{"compound": "S3 Ta1", "space_group": "P2_1/c", "method": "ML-DFT-HSE06", "predicted minimum vertical gap between the valence and conduction bands [eV]": 0.90}
{"compound": "BaMg2Pt", "space_group": "Cmcm", "method": "ML-DFT-r2SCAN", "bulk modulus divided by modulus of rigidity": 1.88}
{"compound": "Ga2 Ni2 Sr1", "space_group": "Fddd", "method": "ML-DFT-r2SCAN", "R at the reflectance dip [%]": 39.8}
{"compound": "As1 Nb15 O45 Sr6", "space_group": "P-43m", "method": "ML-DFT-r2SCAN", "longitudinal sound velocity vL [km/s]": 6.52}